Surrogate-model predictions

compound; theory; remark; W_sep [J/m²]
Pm-3m NdZn(111) on P42/mnm RuO2(110); ML-r2SCAN+rVV10; -; 4.06
Fm-3m TaC(100) on P63/mmc Ru(10-10); ML-r2SCAN+rVV10; -; 3.53
cubic HfW₂(100)/tetragonal SnO(001) interface; ML-r2SCAN+rVV10; this method failed a lab check: work of separation; 2.34
tetragonal V₃B₂(100)/tetragonal KrF₂(101) interface; ML-r2SCAN+rVV10; this method failed a lab check: work of separation; 6.02
Cmcm Pd3S(001) on F-43m GaN(110); ML-r2SCAN+rVV10; this method failed a lab check: work of separation; 1.94
orthorhombic Sr₂Sn(100)/trigonal CaSb₂O₆(10-12) interface; ML-r2SCAN+rVV10; -; 2.57
hexagonal Zr(0001)/cubic YMg(100) interface; ML-r2SCAN+rVV10; -; 2.49
cubic Ta(111)/cubic Mo₃Ge(111) interface; ML-r2SCAN+rVV10; -; 5.19
cubic Ni₃Si(111)/cubic GaSb(111)B interface; ML-r2SCAN+rVV10; this method failed a lab check: work of separation; 2.16
TaN(10-11) [P-6m2]/cubic PtIn₂(111) interface; ML-r2SCAN+rVV10; -; 3
I41md NbP(001) on Pm-3m YbPd(111); ML-r2SCAN+rVV10; -; 3.04
P-6m2 MoP(10-10) on P213 RhSi(100); ML-r2SCAN+rVV10; -; 2.51
trigonal La₂O₃(01-11)/cubic BeTe(111)A interface; ML-r2SCAN+rVV10; -; 1.22
monoclinic TaSe₃(10-1)/cubic LiI(110) interface; ML-r2SCAN+rVV10; this method failed a lab check: work of separation; 0.2
TaN(10-10) [P-62m]/tetragonal Hf₃Si₂(100) interface; ML-r2SCAN+rVV10; -; 4.03
P6/mmm LaZn5(10-10) on Fm-3m Co2MnGe(111); ML-r2SCAN+rVV10; -; 3.73
La(111)/B-terminated ScB₂(11−21) interface; ML-r2SCAN+rVV10; this method has passed no lab check, and failed one on pairs that react; 3.59
tetragonal NbGa₃(112)/TaN(10-11) [P-6m2] interface; ML-r2SCAN+rVV10; -; 3.6
cubic TiN(100)/hexagonal WC(10-11) interface; ML-r2SCAN+rVV10; -; 2.78
cubic Ca(110)/cubic YP(100) interface; ML-r2SCAN+rVV10; -; 0.97
rhombohedral Ni₃Se₂(10-11)/tetragonal CrO₂(100) interface; ML-r2SCAN+rVV10; -; 0.88
hexagonal Ho(0001)/cubic NdZn(110) interface; ML-r2SCAN+rVV10; -; 2.42
cubic Li(110)/cubic YPt₃(110) interface; ML-r2SCAN+rVV10; -; 3.41
cubic Al(100)/tetragonal YSi₂(101) interface; ML-r2SCAN+rVV10; -; 1.75